According to ML-DFT-HSE06, Ca3Si4P6 (P21/m) has a high-frequency relative permittivity of 8.5.
At the ML-r²SCAN+rVV10 with HSE06 band edges level, P6$_{3}$22 SrTa$_{4}$O$_{11}$(10$\bar{1}$2)/F$\bar{4}$3m ScNiSb(110) shows a ΔE$_{v}$ (film relative to the substrate) of -4.06 eV.
According to ML-DFT-r2SCAN, the hexagonal CaCuSi(0001) surface (P$\bar{6}$m2, hexagonal) has an electron work function of 1.89 eV.
At the ML-r²SCAN+rVV10 level, amorphous Si50Fe39Hf11 oxide (remark: a learned potential made the glass) shows an E of 72 GPa.
According to ML-DFT-r2SCAN, monoclinic Ta$_{2}$Fe$_{2}$NiPt$_{3}$W$_{2}$ (C2/m, monoclinic) has a formation energy from the elements of -0.28 eV/atom.
According to ML-DFT-r2SCAN, a-Al-Mg-O (cation ratio Al:Mg = 89:11) (remark: a learned potential made the glass) has a formation energy E$_{f}$ of -3.08 eV/atom.
According to ML-DFT-r2SCAN, rhombohedral CeTh$_{6}$ZrO$_{16}$ (R$\bar{3}$m, rhombohedral) has a B$_{0}$ of 194 GPa.
According to ML-r²SCAN+rVV10 with HSE06 band edges, the X2 oxyorthosilicate-type Y$_{2}$SiO$_{5}$(001)/In(101) interface has a barrier height Φ$_{Bn}$ of 2.80 eV.